Estimated by a model fitted to DFT

## Pm-3m TmIn3(111) on P63/mmc Zr(0001)
estimated r2SCAN+rVV10 results
work of separation per unit area: 2.87 J m⁻²

## NiB (010) [Cmcm]/PdS (001) [P42/m] stack
estimated r2SCAN+rVV10 results
remark: this method failed a lab check: work of separation
work of separation per unit area: 1.88 J m⁻²

## In (101) [I4/mmm]/K2PtCl6 (111) [Fm-3m] stack
estimated r2SCAN+rVV10 results
remark: this method failed a lab check: work of separation
work of separation per unit area: 0.41 J m⁻²

## Pd4S (110) [P-421c]/GaGeTe (0001) [R-3m] stack
estimated r2SCAN+rVV10 results
remark: this method failed a lab check: work of separation
work of separation per unit area: 1.31 J m⁻²

## Mg (0001) on HfN (001)
estimated r2SCAN+rVV10 results
remark: this method has passed no lab check, and failed one on pairs that react
interface separation energy: 1.41 J m⁻²

## FePd (001) [P4/mmm]/KF (100) [Fm-3m] stack
estimated r2SCAN+rVV10 results
remark: this method failed a lab check: work of separation
work of separation per unit area: 0.96 J m⁻²

## ScAl3 (100) [Pm-3m]/SrNbO3 (010) [Pnma] stack
estimated r2SCAN+rVV10 results
work of separation per unit area: 2.26 J m⁻²

## TiIr3 (111) [Pm-3m]/Mg (0001) [P63/mmc] stack
estimated r2SCAN+rVV10 results
work of separation per unit area: 3.19 J m⁻²

## PbTiO3 (110) [Pm-3m]/Sm2O2Te (103) [I4/mmm] stack
estimated r2SCAN+rVV10 results
work of separation per unit area: 1.38 J m⁻²

## Fm-3m Cu(111) on P-6m2 LiPd(10-11)
estimated r2SCAN+rVV10 results
work of separation per unit area: 2.66 J m⁻²

## Dy (10-10) [P63/mmc]/TiO2 (101) [P42/mnm] stack
estimated r2SCAN+rVV10 results
remark: this method failed a lab check: work of separation
work of separation per unit area: 2.96 J m⁻²

## ZrNi3 (0001) [P63/mmc]/ErAuSn (110) [F-43m] stack
estimated r2SCAN+rVV10 results
remark: this method failed a lab check: work of separation
work of separation per unit area: 3.08 J m⁻²

## CsAu (110) [Pm-3m]/Cu2HgSiTe4 (110) [I-42m] stack
estimated r2SCAN+rVV10 results
work of separation per unit area: 0.67 J m⁻²

## SrCN2 (01-12) [R-3m]/Si3N4 (10-10) [P31c] stack
estimated r2SCAN+rVV10 results
work of separation per unit area: 1.9 J m⁻²

## Pm-3m HfRu(100) on Fm-3m PbSe(111)
estimated r2SCAN+rVV10 results
remark: this method failed a lab check: work of separation
work of separation per unit area: 2.6 J m⁻²

## Rh (111) on TiAl-terminated Ti3AlC (001)
estimated r2SCAN+rVV10 results
remark: this method has passed no lab check, and failed one on pairs that react
interface separation energy: 4.83 J m⁻²

## Pm-3m HfRu(110) on Ccce AuSn4(001)
estimated r2SCAN+rVV10 results
work of separation per unit area: 2.52 J m⁻²

## MoB (001) [I41/amd]/PdSb2 (110) [Pa-3] stack
estimated r2SCAN+rVV10 results
work of separation per unit area: 2.44 J m⁻²

## W (110) on Mo2N (100)
estimated r2SCAN+rVV10 results
remark: this method has passed no lab check, and failed one on pairs that react
interface separation energy: 4.47 J m⁻²

## Sr4As2O (001) [I4/mmm]/Ba3In2O6 (001) [I4/mmm] stack
estimated r2SCAN+rVV10 results
work of separation per unit area: 0.9 J m⁻²

## ThRh3 (110) [Pm-3m]/Sr2Nb2O7 (010) [Cmc21] stack
estimated r2SCAN+rVV10 results
remark: this method failed a lab check: work of separation
work of separation per unit area: 1.52 J m⁻²

## MoP (10-10) [P-6m2]/Nb6C5 (110) [C2/m] stack
estimated r2SCAN+rVV10 results
work of separation per unit area: 2.81 J m⁻²

## Im-3m Nb(100) on Fddd TiSi2(010)
estimated r2SCAN+rVV10 results
work of separation per unit area: 4.02 J m⁻²

## NiAl (110) on MoB (112)
estimated r2SCAN+rVV10 results
remark: this method has passed no lab check, and failed one on pairs that react
interface separation energy: 3.49 J m⁻²

## Hf2Si (101) [I4/mcm]/MoP (10-10) [P-6m2] stack
estimated r2SCAN+rVV10 results
work of separation per unit area: 3.43 J m⁻²

## Rh (100) [Fm-3m]/RbErS2 (10-11) [R-3m] stack
estimated r2SCAN+rVV10 results
remark: this method failed a lab check: work of separation
work of separation per unit area: 1.48 J m⁻²

## Sr (001) on OsO2 (101)
estimated r2SCAN+rVV10 results
remark: this method has passed no lab check, and failed one on pairs that react
interface separation energy: 2.24 J m⁻²

## TiN (100) [Fm-3m]/CuBSe2 (110) [I-42d] stack
estimated r2SCAN+rVV10 results
remark: this method failed a lab check: work of separation
work of separation per unit area: 0.64 J m⁻²

## C2/c BiO2(100) on Pmc21 AlGaN2(100) [wurtzite (11-20)]
estimated r2SCAN+rVV10 results
work of separation per unit area: 1.72 J m⁻²

## Pbcm CaNb2O4(100) on Pbam PbZrO3(001)
estimated r2SCAN+rVV10 results
work of separation per unit area: 1.34 J m⁻²

## Tl (0001) on Ga-terminated Ti2GaC (0001)
estimated r2SCAN+rVV10 results
remark: this method has passed no lab check, and failed one on pairs that react
interface separation energy: 1.15 J m⁻²

## NbAs (101) [I41md]/Ti8C5 (0001) [R-3m] stack
estimated r2SCAN+rVV10 results
work of separation per unit area: 4.05 J m⁻²